Estimates, from a fitted model

Columns: ML-estimated isotropic shear modulus [GPa]; ML-estimated melting point T_m [K]; ML-estimated thermal conductivity λ [W/(cm K)]; ML-estimated heat of formation [eV per atom]; ML-estimated Debye temperature [K]
Sc1.2In0.8TiO5: 73 1978 0.0349 -3.17 550
Al1 Nd1 Ni1 (Pnma): 29.9 1306 0.100 -0.53 270
PdC0.679Si0.291 (Fm-3m): 53 1362 0.170 0.01 310
BaDy2Ga2O7: 69 1969 0.0266 -3.15 430
Ti2GaC0.21N0.79: 112 2071 0.222 -1.17 600
In6O: 16.4 505 0.081 -0.34 160
SmCrCo: 27.6 1238 0.0403 -0.05 230
NbRhS: 75 1659 0.052 -0.79 340
Cl1 Nb1: 23.3 1095 0.124 -0.90 230
CrGe2: 85 1200 0.0387 -0.04 470
Cd1 H3 K1: 15.5 609 0.0222 -0.13 280
Sr0.16Ba0.84Li2Ta2O7: 76 1737 0.0195 -3.03 440
Mn2.7Ge0.3Sn: 41.4 1191 0.0491 -0.10 290
B2 Ni1 S4: 42.0 1256 0.073 -0.58 410
Nb1 V1 Y1: 25.4 1573 0.114 0.02 210
B2 Mn2 W1: 161 2172 0.246 -0.37 590